Predictions of a model fitted to DFT (not calculations).

We ran ML-r2SCAN meta-GGA on Zn3Y on top of HfO2 (remark: a learned potential made the glass) and found that its unrelaxed interfacial separation energy per unit area is 2.44 J/m2. When IrMo on top of HfSiO4 is calculated with ML-r2SCAN meta-GGA (remark: a learned potential made the glass), the unrelaxed interfacial separation energy per unit area is 1.64 J/m2. When GaNb on top of ZrO2 is calculated with ML-r2SCAN meta-GGA (remark: a learned potential made the glass), the unrelaxed interfacial separation energy per unit area is 1.29 J/m2. We ran ML-r2SCAN meta-GGA on PbW on top of SiO2 (remark: a learned potential made the glass) and found that its unrelaxed interfacial separation energy per unit area is 0.11 J/m2. When Cr3In on top of Al2O3 is calculated with ML-r2SCAN meta-GGA (remark: a learned potential made the glass), the unrelaxed interfacial separation energy per unit area is 0.71 J/m2. We ran ML-r2SCAN meta-GGA on crystalline NbN on top of HfSiO4, with 7 O/nm² at the interface (remark: a learned potential made the glass) and found that its unrelaxed interfacial separation energy per unit area is 2.49 J/m2. We ran ML-r2SCAN meta-GGA on WSi3 on top of Al2O3, with 4.5 O/nm² at the interface (remark: a learned potential made the glass) and found that its unrelaxed interfacial separation energy per unit area is 2.22 J/m2. We ran ML-r2SCAN meta-GGA on GaPt on amorphous ZrO2 (remark: a learned potential made the glass) and found that its unrelaxed interfacial separation energy per unit area is 1.25 J/m2. We ran ML-r2SCAN meta-GGA on largely disordered CuPt on top of Al2O3 (remark: a learned potential made the glass) and found that its unrelaxed interfacial separation energy per unit area is 1.35 J/m2. We ran ML-r2SCAN meta-GGA on crystalline AgIr on top of Al2O3, with 4.5 O/nm² at the interface (remark: a learned potential made the glass) and found that its unrelaxed interfacial separation energy per unit area is 1.96 J/m2. When crystalline Ta3ZrC4 on top of HfO2 is calculated with ML-r2SCAN meta-GGA (remark: a learned potential made the glass), the unrelaxed interfacial separation energy per unit area is 1.91 J/m2. When SrTa on top of Al2O3 is calculated with ML-r2SCAN meta-GGA (remark: a learned potential made the glass), the unrelaxed interfacial separation energy per unit area is 2.35 J/m2.